Machine-learning estimates, not calculations

With ML-HSE06 hybrid DFT, we obtain for F on O's site next to a vacancy of O in Cu2O (space group Pn-3m) a binding energy (positive if they attract) (F_O(0) + v_O(0) → F_O–v_O(0)) of -0.07 eV. With ML-predicted HSE06 hybrid DFT, we obtain for As on N's site next to Si on N's site in wurtzite GaN (space group P63mc) a binding energy (positive if they attract) (As_N(0) + Si_N(+1) → As_N–Si_N(+1)) of 0.99 eV. With estimated HSE06 hybrid DFT, we obtain for a B substitutional on Zr complexed with the C interstitial in ordered Hf0.5Zr0.5O2 (space group Pc, No. 7) (atomically ordered alloy) a binding energy (positive if they attract) (Fermi level at the host's own trapped hole's level) of 2.05 eV. Calculations on a Mg substitutional on Al complexed with a Sn substitutional on Al in corundum (alumina) with ML-estimated HSE06 hybrid DFT yield a binding energy (positive if they attract) (Fermi level at the valence band's top) of -0.13 eV. Calculations on an Al substitutional on Ga complexed with a K substitutional on Zn in IGZO (space group P2/m, No. 10) (atomically ordered alloy) with surrogate HSE06 hybrid DFT yield a binding energy (positive if they attract) (Al_Ga(0) + K_Zn(-1) → Al_Ga–K_Zn(-1)) of 0.05 eV. With ML-estimated HSE06 hybrid DFT, we obtain for an Y substitutional on B complexed with the N vacancy in cubic boron nitride a binding energy (positive if they attract) (Fermi level at mid-gap) of 2.81 eV. With ML-predicted HSE06 hybrid DFT, we obtain for a La substitutional on Hf complexed with the H interstitial in hafnium silicate (space group I41/amd, No. 141) a binding energy (positive if they attract) (La_Hf(-1) + H_i(+1) → La_Hf–H_i(0)) of 0.53 eV. With ML-estimated HSE06 hybrid DFT, we obtain for a Ba substitutional on Hf complexed with a Hf-on-O antisite defect in m-hafnium oxide a binding energy (positive if they attract) (Ba_Hf(-2) + Hf_O(+6) → Ba_Hf–Hf_O(+4)) of 4.16 eV.